Rough figures, taken from calculations and perturbed at random.

Using approximate DFT-HSE06, we find that the interface segregation energy with respect to a bulk-like site in In0.5Al0.5As for N in place of As at the interface of In0.5Al0.5As on In0.5Ga0.5As(001) (1.44×10¹⁴ per cm²) is about 0.03 eV.
If approximate DFT-r2SCAN is used for Sn substituting for Ge at the interface between GaAs and the Ge(001) substrate (0.78×10¹⁴/cm²), the resulting energy change on moving the impurity from bulk germanium to the interface is -0.15 eV.
The approximate DFT-HSE06 data give the interface segregation energy with respect to a bulk-like site in Al0.25Ga0.75N for the Te-on-N substitutional defect at the interface of Al0.25Ga0.75N on (0001)-oriented GaN (2.85×10¹⁴/cm²) as -0.2 eV.
The short answer is that the approximate DFT-r2SCAN interface segregation energy with respect to a bulk-like site in GaAs for Al- or Ga-site Fe at the Al0.5Ga0.5As-on-GaAs(001) interface (1.56×10¹⁴/cm²) is 0.04 eV.
In the approximate DFT-HSE06 description of substitutional As on Ge or Si sites at the Si0.5Ge0.5/Si(111) interface (1.95×10¹⁴/cm²) (remark: the alloy is an ordered stand-in), the interface segregation energy with respect to a bulk-like site in Si0.5Ge0.5 is -0.06 eV.
Q: What is the approximate DFT-HSE06 energy change on moving the impurity from bulk germanium to the interface for Cu in an interfacial interstitial site of the Si0.5Ge0.5/Ge(001) heterostructure (1.55×10¹⁴/cm²) (remark: another sort of site lies lower; the alloy is an ordered stand-in)? A: -0.22 eV.
Entry for substitutional Ga on Ge or Si sites at the Si0.75Ge0.25/Si(001) interface (0.84×10¹⁴/cm²) (remark: the alloy is an ordered stand-in): approximate DFT-r2SCAN energy change on moving the impurity from bulk silicon to the interface = about -0.2 eV.
Going by approximate DFT-r2SCAN, the interface segregation energy with respect to a bulk-like site in InP for an interstitial copper atom at the interface of In0.5Al0.5As grown on (001)-oriented InP (1.43×10¹⁴/cm²) should be about 0.0 eV.
Density functional theory with approximate DFT-HSE06 puts the interface segregation energy with respect to a bulk-like site in In0.25Ga0.75N for the Sb-on-N substitutional defect at the interface of In0.25Ga0.75N on (0001)-oriented GaN (2.85×10¹⁴/cm²) at about -0.07 eV.
At the approximate DFT-r2SCAN level, the energy change on moving the impurity from bulk germanium to the interface for the Ge/Si(110) heterostructure with an interfacial Ge or Si atom replaced by Bi (0.8×10¹⁴/cm²) is 0.0 eV.
Within approximate DFT-r2SCAN, the interface segregation energy with respect to a bulk-like site in Al0.25Ga0.75As for Mn in place of Al or Ga at the interface of Al0.25Ga0.75As on GaAs(001) (1.56×10¹⁴ per cm²) comes to about -0.04 eV.
Note on O in an interfacial interstitial site of the GaAs/Ge(110) heterostructure (1.46×10¹⁴/cm²): interface segregation energy with respect to a bulk-like site in GaAs with approximate DFT-r2SCAN is about -0.76 eV.
For the S-on-N substitutional defect at the interface of Al0.25Ga0.75N on (0001)-oriented GaN (2.85×10¹⁴/cm²), we find the approximate DFT-HSE06 interface segregation energy with respect to a bulk-like site in Al0.25Ga0.75N to be -0.14 eV.
Note that the approximate DFT-r2SCAN interface segregation energy with respect to a bulk-like site in In0.25Ga0.75N for Sb in place of N at the interface of In0.25Ga0.75N on GaN(0001) (0.71×10¹⁴ per cm²) is 0.01 eV.
Result for Al- or Ga-site Mg at the Al0.5Ga0.5As-on-GaAs(001) interface (1.56×10¹⁴/cm²), approximate DFT-HSE06 level, interface segregation energy with respect to a bulk-like site in GaAs: 0.00 eV.
The interface segregation energy with respect to a bulk-like site in In0.5Al0.5P for the As-on-P substitutional defect at the interface of In0.5Al0.5P on (001)-oriented In0.5Ga0.5P (1.55×10¹⁴/cm²), according to approximate DFT-HSE06, is about -0.1 eV.
